| Crystal | Functional | Remark | Schottky barrier Φp [eV] |
|---|---|---|---|
| tetragonal titanium aluminide (001) on rock-salt cadmium oxide (100) | ML-r²SCAN+rVV10 with HSE06 band edges | this method failed a lab check | 2.24 |
| P63/mmc Nb2GaC(0001) on I-42d CuAlTe2(103) | ML-r²SCAN+rVV10 with HSE06 band edges | this method failed a lab check | 0.72 |
| CaCu5-type ThIr5 (0001) on cubic boron arsenide (111)B, coincidence cell 2 | ML-r²SCAN+rVV10 with HSE06 band edges | this method failed a lab check | 0.45 |
| orthorhombic dicobalt silicide (001) on hexagonal cadmium sulfide (11-20) | ML-r²SCAN+rVV10 with HSE06 band edges | this method failed a lab check | 2.06 |